Ga-Ni-Cu compound GaNi4Cu (P4/mmm); ML-DFT (r2SCAN); K/μ: 2.7
Nb2PSe2 (R-3m); ML-DFT (r2SCAN); K/μ: 1.7
Ni-Pt-In compound NiPt6In (P4/mmm); ML-DFT (r2SCAN); K/μ: 3.3
Ni-Co compound Ni5Co6 (Immm); ML-DFT (r2SCAN); K/μ: 2.1
BiAs5 (bismuth arsenide) (Pbam); ML-DFT (r2SCAN); K/μ: 1.6
Sr-Pd-In-Mg compound SrPdIn2Mg (Cmm2); ML-DFT (r2SCAN); K/μ: 2.8
Pt-Ir-Sn compound PtIr4Sn6 (I-42m); ML-DFT (r2SCAN); K/μ: 2.3
InTa2S4 (Pmm2); ML-DFT (r2SCAN); K/μ: 1.6
Au2SiS3 (Cmc21); ML-r²SCAN+rVV10; K/μ: 2.1
Hf2TaVSi2 (hafnium tantalum vanadium silicide) (Immm); ML-DFT (r2SCAN); K/μ: 1.9
Pr2Np6Mn2Fe3O18 (P3121); ML-r²SCAN+U; K/μ: 2.6
aluminium oxyfluoride (AlOF) (P3m1); ML-r²SCAN+rVV10; K/μ: 1.7
Co6Tc6CN (Cmmm); ML-DFT (r2SCAN); K/μ: 2.3
Ba-Mg-Al compound Ba5Mg4Al (P4/mmm); ML-DFT (r2SCAN); K/μ: 1.5
MgCoPdGe2 (magnesium cobalt palladium germanide) (P4/nmm); ML-DFT (r2SCAN); K/μ: 3.3
Lu4MgNSe2 (P2/m); ML-DFT (r2SCAN); K/μ: 1.6
Zr-Re-Zn compound Zr6ReZn5 (Cmmm); ML-DFT (r2SCAN); K/μ: 2.5
YCdMnSe4 (yttrium cadmium manganese selenide) (Cmmm); ML-DFT (r2SCAN); K/μ: 3.3
Ti-Ni-Ga-Zn compound Ti2Ni4GaZn (P4/mmm); ML-DFT (r2SCAN); K/μ: 3.2
Rh4Au3 (R3); ML-DFT (r2SCAN); K/μ: 3.4
Sc2HfVO6 (scandium hafnium vanadium oxide) (R3); ML-r²SCAN+U; K/μ: 2.3
WGeO4 (I4_1md); ML-DFT (r2SCAN); K/μ: 2.2
Sr2HfZrP4 (strontium hafnium zirconium phosphide) (P4/mmm); ML-DFT (r2SCAN); K/μ: 1.6
Ti4Nb(PPd4)6 (R-3); ML-r²SCAN+U; K/μ: 3.7